Rough figures, taken from calculations and perturbed at random

1. zircon (ZrSiO4), complex of a N atom occupying an O lattice site and an Al atom occupying a Si lattice site (N_O–Al_Si): approximate HSE06 (remark: the host may rearrange around Al_Si–N_O(+2)) complex binding energy for Al_Si (q = -1) + N_O (q = +3) ⇌ (Al_Si–N_O) (q = +2) (positive if bound) 3.37 eV
2. beta-trisilicon tetranitride, complex of a Si vacancy and a C atom occupying a Si lattice site (V_Si–C_Si): approximate HSE06 (remark: C_Si–v_Si(+1) can rearrange into a lower defect; the host may rearrange around C_Si–v_Si(+1); C_Si–v_Si can rearrange into a lower defect; v_Si can rearrange into a lower defect) complex binding energy for C_Si (q = +1) + V_Si (q = 0) ⇌ (C_Si–V_Si) (q = +1) (positive if bound) 2.76 eV
3. zinc-blende GaP (F-43m), Mg on Ga's site next to S on P's site: approximate HSE06 complex binding energy for n-type limit, EF = Ec (positive if bound) 0.69 eV
4. 4H-carborundum, complex of the N interstitial and a Si-on-C antisite defect (N_i–Si_C): approximate HSE06 (remark: Si_C–N_i(+3) can rearrange into a lower defect; Si_C–N_i can rearrange into a lower defect) (3+/1+) level relative to the valence band maximum 0.4 eV
5. wurtzite AlN (P63mc), C on N's site next to a vacancy of N: approximate HSE06 (1-/2-) level relative to the valence band maximum 5.37 eV
6. polar orthorhombic hafnium(IV) oxide, migration of the As interstitial, charge state +5: approximate HSE06 energy barrier for migration along [0 0 1] 3.15 eV
7. diamond cubic Si (Fd-3m), Ga on Si's site next to Se on Si's site: approximate HSE06 (1+/0) level relative to the valence band maximum 1.15 eV
8. bixbyite diindium trioxide, migration of the N interstitial, charge state +3: approximate HSE06 migration barrier in all three dimensions 1.15 eV
9. rutile titanium(IV) oxide, migration of the Pd interstitial, charge state +2: approximate r²SCAN energy barrier for migration along [0 0 1] 0.88 eV
10. cubic yttrium sesquioxide, complex of an O self-interstitial and a F atom occupying an O lattice site (O_i–F_O): approximate HSE06 (remark: the host may rearrange around F_O–O_i(+1); F_O–O_i(-1) has rearranged away from the named sites) (1+/1-) level relative to the valence band maximum 1.39 eV
11. monoclinic zirconium(IV) oxide, complex of a Si atom occupying a Zr lattice site and a La atom occupying a Zr lattice site (Si_Zr–La_Zr): approximate HSE06 (remark: the host may rearrange around La_Zr–Si_Zr(+1); the host may rearrange around La_Zr–Si_Zr(+2)) (2+/1+) level's depth below the conduction band minimum 4.58 eV
12. hexagonal lanthanum sesquioxide, migration of the Ti interstitial, charge state +2, unpaired electrons: 2: approximate HSE06 (remark: The lowest form's or the saddle's largest moves, in the smaller cell and then in HSE06, add up to over 0.8 Å, so HSE06's value is less sure) migration barrier in the (0 0 1) plane 1.71 eV
13. rock salt magnesium monoxide, complex of a Ti atom occupying a Mg lattice site and a N atom occupying an O lattice site (Ti_Mg–N_O): approximate HSE06 (1+/0) level relative to the valence band maximum 4.09 eV
14. monoclinic gallium sesquioxide, complex of the H interstitial and a Li atom occupying a Ga lattice site (H_i–Li_Ga): approximate HSE06 (remark: the host may rearrange around Li_Ga–H_i(+2)) (2+/1+) level relative to the valence band maximum 0.59 eV
15. α-quartz silicon(IV) oxide, complex of an O vacancy and a N atom occupying an O lattice site (V_O–N_O): approximate HSE06 (remark: N_O–v_O(+2) has rearranged away from the named sites) complex binding energy for N_O (q = 0) + V_O (q = +2) ⇌ (N_O–V_O) (q = +2) (positive if bound) 0.77 eV
16. hafnon (hafnium(IV) silicate), complex of the H interstitial and an O vacancy (H_i–V_O): approximate HSE06 complex binding energy for p-type limit, EF = Ev (positive if bound) -0.33 eV
17. ordered ferroelectric hafnium zirconate, migration of the N interstitial, charge state +3: approximate r²SCAN energy barrier for migration along [1 -1 0] 0.73 eV
18. zinc blende ZnSe, migration of the Al interstitial, charge state +1: approximate r²SCAN migration barrier in all three dimensions 0.58 eV
19. alpha-gallium mononitride, complex of a Sn atom occupying a Ga lattice site and a Si atom occupying a Ga lattice site (Sn_Ga–Si_Ga): approximate HSE06 complex binding energy for EF = Ev + Eg/2 (positive if bound) -0.51 eV
20. α-Al2O3 (R-3c), Mg on Al's site next to N on O's site: approximate HSE06 (2+/1+) level relative to the valence band maximum 2.28 eV
21. wurtzite zinc monoxide, complex of the Li interstitial and a N atom occupying an O lattice site (Li_i–N_O): approximate HSE06 complex binding energy for EF = Ev + Eg/2 (positive if bound) 0.67 eV
22. zinc blende gallium(III) antimonide (#216), complex of a Ga-on-Sb antisite defect and a Be atom occupying a Ga lattice site (Ga_Sb–Be_Ga): approximate HSE06 complex binding energy for n-type limit, EF = Ec (positive if bound) -1.4 eV
23. alpha-germanium, complex of the O interstitial and the O interstitial (O_i–O_i): approximate HSE06 complex binding energy for p-type limit, EF = Ev (positive if bound) 0.3 eV
24. GaAs (F-43m), O migration by the interstitial mechanism, zinc-blende, charge 0: approximate r²SCAN migration barrier in all three dimensions 1.51 eV
25. bulk 2H-tungsten(IV) selenide, migration of the As interstitial, charge state 0, unpaired electrons: 1: approximate r²SCAN migration barrier in the (0 0 1) plane 0.87 eV
26. rhombohedral lanthanum aluminium oxide (#167), oxygen–aluminum divacancy (V_O–V_Al): approximate HSE06 complex binding energy for V_Al (q = -3) + V_O (q = 0) ⇌ (V_Al–V_O) (q = -3) (positive if bound) 0.51 eV
27. rutile germanium(IV) oxide, complex of the H interstitial and an As atom occupying a Ge lattice site (H_i–As_Ge): approximate HSE06 (2+/0) level's depth below the conduction band minimum 1.49 eV
28. h-boron nitride, complex of a B vacancy and an Al atom occupying a B lattice site (V_B–Al_B): approximate HSE06 (remark: Al_B–v_B(-3) has rearranged away from the named sites; Al_B–v_B(-3) may not be converged; v_B(-3) may not be converged; v_B can rearrange into a lower defect) complex binding energy for Al_B (q = 0) + V_B (q = -3) ⇌ (Al_B–V_B) (q = -3) (positive if bound) 1.82 eV
29. SnO (P4/nmm), Ti migration by the interstitial mechanism, tetragonal, charge +2: approximate r²SCAN (remark: r2SCAN's barrier changed by +0.40 eV from the smaller supercell to the larger, so it may not be converged in the cell's size) migration barrier in the (0 0 1) plane 2.57 eV
30. fluorite-type calcium difluoride, migration of the B interstitial, charge state -1, unpaired electrons: 2: approximate r²SCAN migration barrier in all three dimensions 1.19 eV
31. zinc-blende CdTe (F-43m), vacancy of Cd next to a vacancy of Cd: approximate HSE06 (remark: v_Cd–v_Cd(0) can rearrange into a lower defect; the host may rearrange around v_Cd–v_Cd(0); v_Cd–v_Cd can rearrange into a lower defect) complex binding energy for neutral pair from neutral constituents (positive if bound) 0.81 eV